Surrogate-model predictions for possibly hypothetical materials (not simulated directly).

Compound  Symmetry  Theory  Remark  Maximum sphere-projected spin moment [Bohr magnetons]
BaHfFeSiGe  P3m1  ML-r2SCAN  -  2.33
RbGdTe<sub>2</sub>O<sub>8</sub>  C2/c  ML-r2SCAN  -  6.89
Sm4MgFe4GeC6  C2/m  ML-r2SCAN  4f moments left out  2.01
hafnium iridium germanide HfIrGe  Pnma  ML-r2SCAN  -  0.18
Mg<sub>3</sub>Co<sub>6</sub>Sb<sub>4</sub>As<sub>2</sub>  Immm  ML-r2SCAN  -  0.86
Ni<sub>4</sub>TeGa  C2/m  ML-r2SCAN  -  0.29
intermetallic Co<sub>2</sub>IrGa<sub>3</sub>  P4/mmm  ML-r2SCAN  -  0.84
barium lanthanum copper oxide Ba<sub>2</sub>LaCu<sub>3</sub>O<sub>6</sub>  P4/mmm  ML-r2SCAN+U  -  0.60
C<sub>8</sub>H<sub>4</sub>CuN<sub>2</sub>O<sub>4</sub>  Pnma  ML-r2SCAN+rVV10  -  0.65
MoMg2Pd9  P4/mmm  ML-r2SCAN  -  0.59
barium ruthenium gallium fluoride Ba<sub>2</sub>Ru<sub>2</sub>GaF<sub>12</sub>  P-1  ML-r2SCAN  -  0.54
Ni2InSn2  Pmmn  ML-r2SCAN  -  0.28
intermetallic FeIr<sub>4</sub>Cu<sub>3</sub>  Pmmm  ML-r2SCAN  -  3.23
FeCoP2  Pmn21  ML-r2SCAN  -  0.54
ReBr3  P63/mcm  ML-r2SCAN+rVV10  -  0.61
Mn<sub>6</sub>CdAs<sub>12</sub>Pd<sub>21</sub>O<sub>6</sub>  P-4m2  ML-r2SCAN  -  4.09